Surrogate-model predictions

With ML-predicted r²SCAN+rVV10, we obtain for KZnF3(110) deposited on Cu2S(101) a work of separation W_sep of 0.58 J/m2.
Calculations on HfS2(0001) deposited on CaIn2P2(0001) with ML-predicted r²SCAN+rVV10 yield a work of separation W_sep of 0.81 J/m2.
Calculations on Pm-3m PbTiO3(110) on Pnma CaSnO3(001) with ML-predicted r²SCAN+rVV10 yield a work of separation W_sep of 2.74 J/m2.
With ML-predicted r²SCAN+rVV10, we obtain for LuIr2(110) deposited on IrO2(110) a work of separation W_sep of 3.45 J/m2.
Calculations on ScAs(100) deposited on LiRhO2(10-14) with ML-predicted r²SCAN+rVV10 (remark: this method failed a lab check: work of separation) yield a work of separation W_sep of 1.79 J/m2.
With ML-predicted r²SCAN+rVV10, we obtain for Pm-3n W(111) on Im-3m V(111) a work of separation W_sep of 6.93 J/m2.
Calculations on Pnma NiSi(111) on P63/mmc Hf(10-10) with ML-predicted r²SCAN+rVV10 yield a work of separation W_sep of 4.3 J/m2.
Calculations on Mo3Ga(100) deposited on Mo2C(111) with ML-predicted r²SCAN+rVV10 yield a work of separation W_sep of 4.87 J/m2.
Calculations on Ir2P(110) deposited on Co2FeAl(110) with ML-predicted r²SCAN+rVV10 yield a work of separation W_sep of 4.94 J/m2.
Calculations on Fm-3m Co2FeSi(111) on P63/mmc ScTe(10-13) with ML-predicted r²SCAN+rVV10 yield a work of separation W_sep of 3.03 J/m2.
With ML-predicted r²SCAN+rVV10, we obtain for FePd(101) deposited on LaRu2(100) a work of separation W_sep of 3.12 J/m2.
Calculations on Pm-3m KMgF3(100) on P4/nmm SnO(001) with ML-predicted r²SCAN+rVV10 yield a work of separation W_sep of 0.3 J/m2.